Estimates, from a fitted model

compound | ML-estimated thermal conductivity κ [W/(m K)]
Pr0.93Ti0.07As = 2.16
Sb0.05Bi0.95Br = 0.55
Ag9 Al1 Ge1 S8 = 0.283
Li3 Se4 Ta1 = 2.32
NaIn0.95Zn0.05O2 = 5.1
Cr1 I1 S1 = 3.57
In1 Sn1 Te3 = 0.56
Ta3Cd = 16.1
Ba4 Se10 Zr3 = 0.68
In1 Sb1 Se4 (P-1, triclinic) = 1.10
Hf1 Se6 Tl8 = 0.354
F3 Ge2 I1 (Cmcm, orthorhombic) = 1.23
La0.97Ti1.03O2.28N0.66 = 3.63
Si1 Sn1 Te3 (R-3, rhombohedral) = 1.09
Gd3 Nb1 Sb5 = 7.3
Ba1 F3 Rb1 = 1.89
EuSe3 = 2.49
Ca4Nb2S9 = 1.72
TiAg(AsSe3)2 = 0.70
YCoSb = 2.45
F1 P1 Pb1 S3 Sr1 = 0.75
B1.98Ni0.02Ti = 101
BaLaAl5O10 = 2.40
AlCoO3 = 11.4
Sn0.1Ca0.9Se = 2.27
Gd2.81Pb0.19Co5O12 = 4.60
Cd1 Ge1 S3 = 1.57
Ag3 Au3 Ge2 S10 = 0.77
O3 P4 Ti3 = 5.4
Ce2 Mg1 Se4 = 1.36
Ce2 Er2 Eu2 Ge6 O21 = 3.00
As1 Ge1 P1 Zn1 = 9.7